Machine-learning estimates for known or invented materials

| compound | method | remark | n-SBH [eV] |
|---|---|---|---|
| CrB/GaP (110) interface | ML-r2SCAN with HSE06 band edges | this method failed a lab check | 1.06 |
| TiSb2 on Si(110), with segregated B | ML-r2SCAN with HSE06 band edges | this method failed a lab check | 0.59 |
| Ni4B3/ZnO (0001) interface | ML-r2SCAN with HSE06 band edges | this method failed a lab check | -0.31 |
| Ti3Ir/diamond (111) interface | ML-r2SCAN with HSE06 band edges | this method failed a lab check | 3.93 |